At the ML-r²SCAN+rVV10 with HSE06 band edges level, ML α-In2Se3 (tetrahedral indium down) supported on tungsten (100) (remark: this method failed a lab check) shows an n-type SBH of 0.40 eV.

At the ML-hybrid DFT (HSE06) level, an Ag antisite on the Mg site in AgMgInSe3 in Cm, #8 (remark: further charges may be stable) shows a (0/−1) acceptor level above the valence band of 0.21 eV.

According to an ML model of the study of adsorption in HSE06 (starting from r²SCAN+rVV10's structures), a Pb3Hf8Bi5Se24(001) slab in Cm, #8 has an energy of adsorption of CO from the Heyd–Scuseria–Ernzerhof (HSE06) functional of -0.14 eV.

According to ML-r²SCAN+rVV10 with HSE06 band edges, a substitutional Cu impurity at the Mg site in KMg3GeAs in P4/nmm, #129 (remark: further charges may be stable) has a (0/−1) acceptor level above the valence band of 0.20 eV.

At the ML-DFT (r2SCAN) level, Ni4CsSn in P6/mmm, #191 shows a ΔEf of 0.07 eV per atom.

According to ML-r²SCAN+rVV10, GST124 (0001) grown on lutetium tantalate (010) (remark: this method failed a lab check) has a work of separation per unit area of 0.29 J m-2.

According to ML-r²SCAN+rVV10, a NiScAlS4(001) slab in P2_1/m, #11 has an ionization potential of 6.30 eV.

According to ML-hybrid DFT (HSE06), melt-quenched amorphous Ge–Al–O–N (23.8 at.% Ge, 12.3 at.% Al, 59.4 at.% O and 4.5 at.% N) (remark: a learned potential made the glass) has an estimated E_gap (incl. tail states) of 4.20 eV.

According to ML-r²SCAN0, Ba12Hf6Zr5TiO36 in P-3m1, #164 has a static relative permittivity of 44.6.

According to ML-r²SCAN+U, Gd2Ni2O5 in P-1 has an elastic shear modulus of 58 GPa.

At the ML-DFT (r2SCAN) level, amorphous Al62As38 oxynitride with 12% N (remark: a learned potential made the glass) shows an estimated E_gap (incl. tail states) of 3.15 eV.

At the ML-r²SCAN+rVV10 with HSE06 band edges level, the tantalum hemicarbide (01-11)/Ba2ZnO3 (001) contact (remark: this method failed a lab check) shows an n-type SBH of 0.98 eV.